Estimates, from a fitted model

# ML-estimated hardness [HV]; ML-estimated highest phonon frequency [wavenumbers]; ML-estimated thermal conductivity [W/(m K)]
KPr<sub>2</sub>CuTe<sub>4</sub>: 166 163 1.05
CaVB4: 2096 888 18.2
Ir0.85Pt0.15: 175 204 91
Zr<sub>2</sub>SiRh<sub>6</sub>: 856 340 12.0
B<sub>4</sub>Ru: 2117 934 39.1
DyY3SnGe3O14: 925 858 2.22
SmFeGe<sub>2.5</sub>Si<sub>0.5</sub>: 468 343 9.0
Mn<sub>2</sub>Ru<sub>4</sub>O: 648 411 12.4
Ag<sub>3</sub>Te<sub>2</sub>: 54 170 1.40
Ho<sub>5</sub>Cd<sub>5</sub>Al<sub>12</sub>Fe<sub>4</sub>Si<sub>6</sub>: 580 416 7.9
Co<sub>2</sub>TlC: 588 702 18.0
Ta<sub>3</sub>O<sub>4</sub>: 1818 688 5.5
ZrCl4O12 (P4/n): 180 1132 2.19
La<sub>3</sub>Ca<sub>3</sub>V<sub>3</sub>Cu<sub>3</sub>S<sub>13</sub>: 298 372 1.21
HgSnAs2: 203 229 2.86
Sc<sub>4</sub>GeC<sub>4</sub>: 831 847 17.2
Hf<sub>2</sub>ZrAl<sub>3</sub>NiIr<sub>2</sub> (Amm2): 992 352 10.0
ZnAsS3: 196 421 1.55
GdZn0.72Ga0.28 (Pm-3m): 252 152 11.0
Gd0.95Sm0.05Al3B4O12: 1365 1353 6.9
Nb<sub>15</sub>Ge<sub>26</sub>: 879 274 13.1
TiGaB: 807 672 33.3
LaHfNbTiV (Im-3m): 297 271 7.7
In<sub>3</sub>AuO<sub>6</sub>: 810 687 4.63
LaSm<sub>2</sub>NbO<sub>7</sub> (Cmcm): 765 819 0.88
Sc<sub>3</sub>GaPd: 577 274 4.56
Ni0.99Co0.01Cr0.98As0.02S: 501 378 2.74
Pt2CrSi: 565 334 11.4
TiNbNiRhW: 717 301 11.6